Estimates, from a fitted model

For each compound: ML-estimated bulk modulus B [gigapascals]; ML-estimated thermal conductivity λ [W/(m K)]; ML-estimated atomic volume [Å³]
Bi3S4I 30 0.66 27.1
ZnBr2O6 21 1.67 14.84
SiTi3BeN6 200 7.6 9.88
NaBSn3O8 120 3.11 11.92
FeZn2TaN4 170 8.5 11.99
K2MgGe2O6 66 2.62 14.51
Pd3EuSe4 90 2.32 20.8
Lu3LiBr10 20 0.66 30.5
Zr0.94Ba0.06O2 170 4.47 12.00
V4Zn2Te4PbO22 60 1.35 13.41
TiZr2Se6 38 2.92 23.8
Al4Gd2S9 67 1.57 20.7
CuC 100 20.2 11.73
aluminum(I) bromide (AlBr) 19 2.38 26.9
Ir3Sc 250 37.9 15.01
Nb0.53Mo0.47 210 124 16.65
GaRbH4 10 2.04 17.15
Sr0.97Ba0.03Se 47 5.7 30.5
BAuC 130 30.7 11.72
SrZnSi2O6 (C2/c, monoclinic) 100 2.89 11.84
tricadmium tellurate (Cd3TeO6) 140 3.63 12.94
RuEuO3 (Pnma, orthorhombic) 190 4.74 11.75
Sm0.95Bi0.05FeO3 180 4.34 11.72
Cu2YO2 110 2.49 13.41
PtMgEu2O6 (P2_1/c, monoclinic) 170 4.69 11.86
CrCs2S4 14 0.91 32.3
Fe2O2.97S0.03 210 9.5 10.14
TmB2Pt2O 210 12.9 12.59
Ta0.2W0.8B 340 37.5 10.37
Al0.8Co6.32Mo0.264V0.616 190 16.4 11.52
FeSeO4 55 3.57 13.06
KAu1.96Cu0.04 61 36.8 22.7